Neural-network predictions (not first-principles results).

With ML-r2SCAN+rVV10, we obtain for Cmcm HfSi2(001) on P63/mmc MoTe2(0001) an interface dipole of 0.18 eV.
With ML-r2SCAN+rVV10, we obtain for Fm-3m NaF(100) on Pa-3 RuSe2(100) an interface dipole of -0.46 eV.
Calculations on the cubic LaMg2(110)/rhombohedral Bi2Te2S(0001) interface with ML-r2SCAN+rVV10 yield an interface dipole of -1.21 eV.
Calculations on the cubic PbSe(100)/orthorhombic Sr2Ta2O7(010) interface, fit 2 with ML-r2SCAN+rVV10 yield an interface dipole of 0.18 eV.
Calculations on the orthorhombic Y3TaO7(010)/tetragonal ZnGeP2(100) interface with ML-r2SCAN+rVV10 yield an interface dipole of -0.73 eV.
Calculations on the orthorhombic Rb2PtS2(011)/columbite-type CaNb2O6(010) interface, fit 2 with ML-r2SCAN+rVV10 yield an interface dipole of -1.75 eV.
With ML-r2SCAN+rVV10, we obtain for the cubic NaCl(100)/cubic SrF2(111) interface an interface dipole of 0.11 eV.
With ML-r2SCAN+rVV10, we obtain for the tetragonal CaMoO4(112)/cubic HfO2(111) interface an interface dipole of -0.28 eV.